Estimated by a model fitted to DFT

Within ML-predicted r2SCAN+rVV10, tetragonal Cu2ZnGeSe4(001) with a cubic TiIr3(100) overlayer (remark: this method failed a lab check: work of separation) is found to have a work per unit area to separate the interface into two free surfaces of 2.6 J m-2. Fm-3m TbAs(100) on Cmmm Ta5B6(111) was studied in ML-predicted r2SCAN+rVV10, where its work per unit area to separate the interface into two free surfaces equals 2.3 J m-2.